Estimates, from a fitted model

Each compound, then its ML-estimated transverse sound speed [km s⁻¹]
C₄O₈Rb₂Sn: 2.20
AgCdInS₃: 1.77
Na₀.₉₇Ca₀.₀₃Al₀.₉₆₈Mg₀.₀₃₂Si₂O₆: 5.1
Ca₃Cr₂O₁₂Zr₃: 4.34
Pb₀.₄Eu₀.₆S: 2.17
GeSb₂Zn: 2.32
STeY [F4̄3m]: 2.31
LuNi₀.₉₈Co₀.₀₂Au: 1.87
Nb₂AlB₀.₆N₀.₄: 4.34
CdNi₂Sb₂Ti: 2.46
EuNaSe₃Y: 2.19
Na0.75Li0.25Cl [Fm-3m]: 2.65
Sm₁.₉₇Eu₀.₀₃O₃: 2.82
K₀.₉₅Na₀.₀₅ [Im3̄m]: 1.15
Ag₂Se₀.₉₈S₀.₀₂: 1.23
Co2CS: 3.38
K₂.₈₈Ag₀.₁₂SbSe₄: 1.37
Y₂W₂.₉₆Mo₀.₀₄O₁₂: 2.28